Values estimated by a neural network for known or invented materials (not simulated directly).

Calculations on C11H11F3P2O4S (Cc) with ML-r2SCAN+rVV10 shifted to the HSE06 gap yield a birefringence at long wavelengths of 0.13.
Calculations on C12H9FN2O4 (P-1) with ML-r2SCAN+rVV10 shifted to the HSE06 gap yield a birefringence at long wavelengths of 0.5.
With ML-r2SCAN+rVV10 shifted to the HSE06 gap, we obtain for SrCdSnSe4 (Ama2) a birefringence at long wavelengths of 0.23.
With ML-r2SCAN+rVV10 shifted to the HSE06 gap, we obtain for IrAg<sub>2</sub>KBr<sub>6</sub> (R-3) a birefringence at long wavelengths of 0.04.
With ML-r2SCAN shifted to the HSE06 gap, we obtain for CoNiZnF<sub>6</sub> (P-31c) a birefringence at long wavelengths of 0.023.
With ML-r2SCAN shifted to the HSE06 gap + SOC, we obtain for Sr2BiGa11O20 (Cm) a birefringence at long wavelengths of 0.026.
Calculations on Rb<sub>2</sub>SbF<sub>8</sub> (C2/m) with ML-r2SCAN shifted to the HSE06 gap yield a birefringence at long wavelengths of 0.10.
With ML-r2SCAN+rVV10 shifted to the HSE06 gap, we obtain for KYZnTe3 (Cmcm) a birefringence at long wavelengths of 0.16.
With ML-r2SCAN+rVV10 shifted to the HSE06 gap, we obtain for NpBr<sub>5</sub> (I4/m) a birefringence at long wavelengths of 0.18.
With ML-r2SCAN shifted to the HSE06 gap, we obtain for Sc4TiO8 (C2/m) a birefringence at long wavelengths of 0.10.
Calculations on InBi<sub>2</sub>AgTe<sub>5</sub> (Cmc2<sub>1</sub>) with ML-r2SCAN+rVV10 shifted to the HSE06 gap yield a birefringence at long wavelengths of 0.3.
With ML-r2SCAN+U shifted to the HSE06 gap, we obtain for Ca2GeTeO6 (Fmm2) a birefringence at long wavelengths of 0.07.